ML estimates for materials that may not exist

crystal; functional; remark; Young–Dupré contact angle [degrees]
Ga(010) on Ti2N(111) (anti-rutile structure); ML-r2SCAN+rVV10; this method failed a lab check; 46
In2O3(01−12) (corundum type) covered by Zn(0001); ML-r2SCAN+rVV10; this method failed a lab check; 5